Output of a DFT surrogate for possibly hypothetical materials (not first-principles results).

PtS (space group P4<sub>2</sub>/mmc, tetragonal), vanadium atom occupying a Pt lattice site / ML-HSE (remark: further charges may be stable) / donor level (1+/0) above E<sub>v</sub>: 0.6 eV
interface between Au(001) and AlF<sub>3</sub>(11−20) / ML-r2SCAN+rVV10 with HSE06 band edges / E<sub>c</sub> − E<sub>F</sub> at the interface: 2.0 eV
MgTe (space group P6<sub>3</sub>/mmc, hexagonal), Mg vacancy migration, path: the easiest / ML-r2SCAN on a learned potential's paths / activation energy for migration: 0.8 eV
WSe<sub>2</sub>(0001)/ZnGa<sub>2</sub>O<sub>4</sub>(110) / ML-r2SCAN+rVV10 with HSE06 band edges / valence band offset E<sub>v</sub>(WSe<sub>2</sub>) − E<sub>v</sub>(ZnGa<sub>2</sub>O<sub>4</sub>): 3.1 eV
tetragonal SrY6ThON7 (space group P4/mmm) / ML-r2SCAN+rVV10 / estimated energy gap: 0.0 eV
amorphous Si13Sb17Ge11Se39S20 / ML-r2SCAN+D3 (remark: a learned potential made the glass) / energy of formation (E<sub>form</sub>): -0.3 eV atom⁻¹
glassy Co<sub>68</sub>Hf<sub>21</sub>Fe<sub>11</sub> / ML-r²SCAN (remark: a learned potential made the glass) / formation energy relative to the pure elements: -0.1 eV atom⁻¹
Ba<sub>4</sub>MnW<sub>2</sub>O<sub>12</sub> (space group R-3m, rhombohedral) / ML-r²SCAN / modulus of rigidity: 60 GPa